Estimates for ideal, clean interfaces

PdCu$_3$ (100) (Pm$\bar{3}$m)/FeAl$_3$Si$_2$ (001) (Pbcn) interface by estimated r2SCAN+rVV10 => work of separation 3.8 J/m²
Al (111) (Fm$\bar{3}$m)/ZrTe$_3$ (001) (P2$_1$/m) interface by estimated r2SCAN+rVV10 => work of separation 0.73 J/m²
Hf (0001) (P6$_3$/mmc)/La$_2$BiO$_2$ (103) (I4/mmm) interface by estimated r2SCAN+rVV10 => work of separation 2.3 J/m²
BaAg$_2$ (011) (Imma)/TaN (100) (Fm$\bar{3}$m) interface by estimated r2SCAN+rVV10 => work of separation 1.01 J/m²
GaAs (100) (F$\bar{4}$3m)/CaCN$_2$ (01$\bar{1}$2) (R$\bar{3}$m) interface by estimated r2SCAN+rVV10 => work of separation 0.73 J/m²
NbN (100) (Fm$\bar{3}$m)/ZnAl$_2$Te$_4$ (100) (I$\bar{4}$) interface by estimated r2SCAN+rVV10 (remark: this method failed a lab check: work of separation) => work of separation 0.6 J/m²
Pm-3m LuPd(110) on R-3m B(01-12) by estimated r2SCAN+rVV10 (remark: this method failed a lab check: work of separation) => work of separation 3.7 J/m²
I4/mcm V5Si3(100) on Pm-3m HfRu(100) by estimated r2SCAN+rVV10 => work of separation 6.07 J/m²
NiSi (011) (Pnma)/GaSe (0001) (P$\bar{6}$m2) interface by estimated r2SCAN+rVV10 (remark: this method failed a lab check: work of separation) => work of separation 0.39 J/m²
Mo$_3$B$_2$ (100) (P4/mbm)/Ni$_3$Se$_2$ (11$\bar{2}$0) (R32) interface by estimated r2SCAN+rVV10 => work of separation 4.9 J/m²
BaO$_2$ (110) (I4/mmm)/LaOBr (001) (P4/nmm) interface by estimated r2SCAN+rVV10 => work of separation 0.33 J/m²
Ti$_3$AlN (111) (Pm$\bar{3}$m)/Pd$_2$B (101) (Pnnm) interface by estimated r2SCAN+rVV10 => work of separation 4.37 J/m²
LaMg$_3$ (110) (Fm$\bar{3}$m)/Si (100) (Fd$\bar{3}$m) interface by estimated r2SCAN+rVV10 (remark: this method failed a lab check: work of separation) => work of separation 2.3 J/m²
MgH$_2$ (110) (P4$_2$/mnm)/MgB$_7$ (011) (Imma) interface by estimated r2SCAN+rVV10 => work of separation 1.98 J/m²
ScSb (100) (Fm$\bar{3}$m)/Ir$_3$Ge$_7$ (110) (Im$\bar{3}$m) interface by estimated r2SCAN+rVV10 => work of separation 1.59 J/m²
NiB (110) (Cmcm)/Pd (100) (Fm$\bar{3}$m) interface by estimated r2SCAN+rVV10 => work of separation 3.65 J/m²
TiGa$_3$ (112) (I4/mmm)/LaFeO$_3$ (100) (Pnma) interface by estimated r2SCAN+rVV10 (remark: this method failed a lab check: work of separation) => work of separation 1.51 J/m²
Ir (100) (Fm$\bar{3}$m)/FeAl$_6$ (001) (Cmcm) interface by estimated r2SCAN+rVV10 => work of separation 6.09 J/m²
TmMg (110) (Pm$\bar{3}$m)/Sc$_2$S$_3$ (001) (Fddd) interface by estimated r2SCAN+rVV10 (remark: this method failed a lab check: work of separation) => work of separation 1.88 J/m²
SrZrO$_3$ (001) (Pnma)/UO$_3$ (110) (Pm$\bar{3}$m) interface by estimated r2SCAN+rVV10 => work of separation 2.34 J/m²
C2/m TaAs2(10-1) on I-4 BPO4(100) by estimated r2SCAN+rVV10 (remark: this method failed a lab check: work of separation) => work of separation 0.21 J/m²
Nb$_3$Al$_2$C (100) (P4$_1$32)/ZrH$_2$ (112) (I4/mmm) interface by estimated r2SCAN+rVV10 => work of separation 3 J/m²
Ce (111) on a Ta$_2$C (01$\bar{1}$2) (anti-CdI2 type) substrate by estimated r2SCAN+rVV10 (remark: this method has passed no lab check, and failed one on pairs that react) => work of separation 3.33 J/m²
CdS (110) (F$\bar{4}$3m)/SrZrO$_3$ (001) (Pnma) interface by estimated r2SCAN+rVV10 => work of separation 1.07 J/m²